crystal & space group & method & rms Fermi velocity [×10⁵ m/s] \\
\hline
Ti$_{2}$PtC & R$\bar{3}$m, No. 166 & ML-r2SCAN meta-GGA & 3.9 \\
Pd$_{13}$Pt$_{3}$ & Amm2, No. 38 & ML-r2SCAN meta-GGA & 3.5 \\
Zr4Sb2AsTe & P2/m & ML-r2SCAN+rVV10 & 4.7 \\
Zn$_{3}$Fe$_{12}$Pd$_{48}$Ru & P4/mmm, No. 123 & ML-r2SCAN meta-GGA & 4.2 \\
LaSc$_{4}$Al$_{4}$Zn$_{2}$ & P$\bar{4}$m2, No. 115 & ML-r2SCAN meta-GGA & 2.7 \\
La$_{4}$Co$_{2}$Rh & I$\bar{4}$2d, No. 122 & ML-r2SCAN meta-GGA & 2.4 \\
ordered Ba$_{0.5}$Sr$_{1.5}$Au & C2/m, No. 12 & ML-r2SCAN meta-GGA & 3.2 \\
YNiAu & P4$_{2}$/nnm, No. 134 & ML-r2SCAN meta-GGA & 4.3 \\
NbNiIr$_{11}$ & C2/m, No. 12 & ML-r2SCAN meta-GGA & 3.5 \\
Fe2NiAg4Pd9Pt4 & P4mm & ML-r2SCAN meta-GGA & 5.1 \\
YGa5AtPt2Au2 & Fmmm & ML-r2SCAN meta-GGA & 6.5 \\
CsNiNp$_{2}$S$_{4}$ & Cmcm, No. 63 & ML-r2SCAN meta-GGA & 1.9 \\
AgCu$_{2}$Se$_{3}$ & Cc, No. 9 & ML-r2SCAN meta-GGA & 3.5 \\
Pr$_{3}$Ni$_{7}$Co$_{2}$ & R$\bar{3}$m, No. 166 & ML-r2SCAN meta-GGA & 2.0 \\
Ba3Nb3ZnO9 & C2/c & ML-r2SCAN meta-GGA & 2.9 \\
Th$_{4}$Ti$_{6}$InGa$_{2}$C$_{4}$ & I4/mmm, No. 139 & ML-r2SCAN meta-GGA & 2.6 \\
La$_{8}$GeSe$_{7}$ & Fm$\bar{3}$m, No. 225 & ML-r2SCAN meta-GGA & 6.0 \\
Cr$_{4}$PO$_{3}$ & I4/mmm, No. 139 & ML-r2SCAN meta-GGA & 3.7 \\
La$_{2}$YMgN & P4/mmm, No. 123 & ML-r2SCAN+rVV10 & 3.5 \\
Mn$_{3}$Ti & P2/m, No. 10 & ML-r2SCAN meta-GGA & 2.1 \\
Hg$_{3}$Al$_{2}$As$_{4}$ & C2/c, No. 15 & ML-r2SCAN+rVV10 & 4.6 \\
Hf3Ti10Al2Zn12Cr3 & F-43m & ML-r2SCAN meta-GGA & 1.7 \\
NbYSe$_{2}$ & Pnma, No. 62 & ML-r2SCAN meta-GGA & 2.5 \\
Co3Al4 & I4/mmm & ML-r2SCAN meta-GGA & 5.2 \\
Lu$_{2}$Mg$_{4}$Zn$_{3}$Ga & P$\bar{4}$m2, No. 115 & ML-r2SCAN meta-GGA & 6.8 \\
Ti$_{2}$NbZn$_{2}$NiRh$_{2}$ & Amm2, No. 38 & ML-r2SCAN meta-GGA & 2.6 \\
Cu2Zn7Ga2 & C2/m & ML-r2SCAN meta-GGA & 11 \\
LaNiAg & P21/c & ML-r2SCAN meta-GGA & 3.2 \\
Mg4Zr2Cu3Ge27 & F222 & ML-r2SCAN meta-GGA & 4.9 \\
La$_{3}$Cu$_{3}$Al & Cmcm, No. 63 & ML-r2SCAN meta-GGA & 2.7 \\
Ta$_{4}$HgC$_{2}$Bi & P$\bar{6}$m2, No. 187 & ML-r2SCAN meta-GGA & 5.7 \\
Sc2Rh5ZnAl2 & P4/mbm & ML-r2SCAN meta-GGA & 4.2 \\